Machine-learning estimates, not calculations

1. Zn(0001) on ZnF2(100) (rutile structure): estimated r²SCAN+rVV10 (remark: this method has passed no lab check, and failed one on pairs that react) work of separation 0.32 J/m2